Surrogate-model predictions

formula & method & remark & work of separation [J/m²] \\
\hline
orthorhombic Na2PtO2(001)/half-Heusler ThNiSn(100) interface & ML-r²SCAN+rVV10 & - & 1.35 \\
orthorhombic ZrGe2(021)/cubic RuAl(111) interface & ML-r²SCAN+rVV10 & - & 4.31 \\
cubic Ge(110)/tetragonal CuBSe2(101) interface & ML-r²SCAN+rVV10 & - & 1.23 \\
β-YF3-structured YF3(111) covered by Pt(111) & ML-r²SCAN+rVV10 & this method failed a lab check: a work of adhesion's change between two substrates & 0.59 \\
tetragonal TaO2(101)/fcc Pd(110) interface & ML-r²SCAN+rVV10 & - & 3.36 \\
P63/mmc NiSb(10-10) on C2/c BeP2(110) & ML-r²SCAN+rVV10 & this method failed a lab check: work of separation & 0.72 \\
Fd-3m Bi2Ru2O7(111) on P-3m1 Sb2Te(0001) & ML-r²SCAN+rVV10 & - & 0.71 \\
tetragonal Co2B(110)/bcc W(110) interface & ML-r²SCAN+rVV10 & - & 5.53 \\
hexagonal YB2(11-20)/hexagonal LiPd(10-11) interface & ML-r²SCAN+rVV10 & - & 2.36 \\
Fd-3m Bi2Ir2O7(110) on Fm-3m ScB12(110) & ML-r²SCAN+rVV10 & - & 3.5 \\
fluorite-type NiSi2(111)/monoclinic ZnWO4(110) interface & ML-r²SCAN+rVV10 & this method failed a lab check: work of separation & 1.36 \\
cubic TiN(100)/trigonal BaMg2P2(10-11) interface & ML-r²SCAN+rVV10 & this method failed a lab check: work of separation & 0.69 \\
rhombohedral BiI3(0001)/cubic ZnS(100) interface & ML-r²SCAN+rVV10 & - & 0.3 \\
orthorhombic ScAlN2(110) [wurtzite (10-10)]/orthorhombic Li2PdO2(011) interface & ML-r²SCAN+rVV10 & - & 1.99 \\
P2/c MgWO4(110) on Fm-3m TbN(100) & ML-r²SCAN+rVV10 & - & 1.26 \\
cubic Ir(100)/rhombohedral InF3(10-14) interface & ML-r²SCAN+rVV10 & this method failed a lab check: work of separation & 1.36 \\
L12 Ni3Si(100)/trigonal SrMg2Bi2(0001) interface & ML-r²SCAN+rVV10 & this method failed a lab check: work of separation & 2.2 \\
antifluorite Be2C(111)/tetragonal HfO2(001) interface & ML-r²SCAN+rVV10 & - & 1.25 \\
fcc Ag(110)/bcc Cr(100) interface & ML-r²SCAN+rVV10 & - & 2.41 \\
cubic V3Ge(100)/orthorhombic Ag3PS4(100) interface & ML-r²SCAN+rVV10 & this method failed a lab check: work of separation & 2.7 \\
L12 NbRh3(110)/ε-GaSe(0001) interface & ML-r²SCAN+rVV10 & this method failed a lab check: work of separation & 1.36 \\
hexagonal NbSe2(0001)/tetragonal V8N(100) interface & ML-r²SCAN+rVV10 & - & 2.98 \\
scheelite-structured HfGeO4(112) covered by Rh(001) & ML-r²SCAN+rVV10 & this method failed a lab check: a work of adhesion's change between two substrates & 2.11 \\
P-3m1 SiTe2(0001) on Im-3m Ta(110) & ML-r²SCAN+rVV10 & - & 2.94 \\